Surrogate-model predictions

estimated r²SCAN+rVV10 run on Fm-3m Na2Te(110) covered by Pm-3m MgAg(110) (remark: this method failed a lab check: work of separation) finished: work per unit area to separate the interface into two free surfaces = 0.6 J m-2
estimated r²SCAN+rVV10 run on Pnnm RuSb2(010) covered by P63/mmc RhTe(10-11) (remark: this method failed a lab check: work of separation) finished: work per unit area to separate the interface into two free surfaces = 1.6 J m-2
estimated r²SCAN+rVV10 run on Pnma GdScO3(110) covered by P-421c Pd4S(100) (remark: this method failed a lab check: work of separation) finished: work per unit area to separate the interface into two free surfaces = 1.7 J m-2
estimated r²SCAN+rVV10 run on P63mc InN(10-10) covered by Pm-3m Ni3Ge(100) (remark: this method failed a lab check: work of separation) finished: work per unit area to separate the interface into two free surfaces = 3 J m-2
estimated r²SCAN+rVV10 run on I4/mmm Sr2TiO4(001) covered by I4/mmm K2UO4(001) finished: work per unit area to separate the interface into two free surfaces = 0.4 J m-2
estimated r²SCAN+rVV10 run on Li(110) on top of corundum-structured Al2O3(01−12) (remark: this method failed a lab check: a work of adhesion's change between two substrates) finished: reversible work per unit area to separate the interface into two free surfaces = 1.2 J m-2
estimated r²SCAN+rVV10 run on P-3m1 SrMg2As2(0001) covered by P6/mmm HfB2(10-11) (remark: this method failed a lab check: work of separation) finished: work per unit area to separate the interface into two free surfaces = 1.5 J m-2
estimated r²SCAN+rVV10 run on Fm-3m LiF(100) covered by Pm-3m YZn(100) (remark: this method failed a lab check: work of separation) finished: work per unit area to separate the interface into two free surfaces = 0.4 J m-2
estimated r²SCAN+rVV10 run on Fm-3m Rb2Se(110) covered by Pnma PtSi(101) (remark: this method failed a lab check: work of separation) finished: work per unit area to separate the interface into two free surfaces = 1 J m-2
estimated r²SCAN+rVV10 run on I4/mcm Fe2B(001) covered by P6/mmm AlB2(0001) finished: work per unit area to separate the interface into two free surfaces = 4.5 J m-2
estimated r²SCAN+rVV10 run on Fm-3m NaI(100) on Fm-3m PbSe(100) finished: work per unit area to separate the interface into two free surfaces = 0.5 J m-2
estimated r²SCAN+rVV10 run on I-42m Cu2CdGeTe4(001) covered by F-43m BP(100) finished: work per unit area to separate the interface into two free surfaces = 2 J m-2